1. amorphous Cu82Fe18 oxide: ML-r2SCAN (remark: a learned potential made the glass) static dielectric constant 14